BiK3O3 in No. 217 by ML-r2SCAN shifted to the HSE06 gap => optical absorption coefficient for vertical transitions at a wavelength of 589 nm 0.0 per μm
CoFeO3 in Imma by ML-r2SCAN+U shifted to the HSE06 gap => optical absorption coefficient for vertical transitions at a wavelength of 589 nm 0.0 per μm
Na3Mg3ScF12 in Fm-3 by ML-r2SCAN shifted to the HSE06 gap => optical absorption coefficient for vertical transitions at a wavelength of 589 nm 0.0 per μm
WTlScMg3O10 in No. 146 by ML-r2SCAN shifted to the HSE06 gap => optical absorption coefficient for vertical transitions at a wavelength of 589 nm 0.0 per μm
InKRb2H6 in No. 225 by ML-r2SCAN shifted to the HSE06 gap => optical absorption coefficient for vertical transitions at a wavelength of 589 nm 0.0 per μm
Cs3CoN6O12 in No. 202 by ML-r2SCAN+U shifted to the HSE06 gap => optical absorption coefficient for vertical transitions at a wavelength of 589 nm 0.0 per μm
NaSrBS3 in Pnma by ML-r2SCAN shifted to the HSE06 gap => optical absorption coefficient for vertical transitions at a wavelength of 589 nm 0.0 per μm
RhLiCs2Br6 in No. 164 by ML-r2SCAN+rVV10 shifted to the HSE06 gap => optical absorption coefficient for vertical transitions at a wavelength of 589 nm 0.0 per μm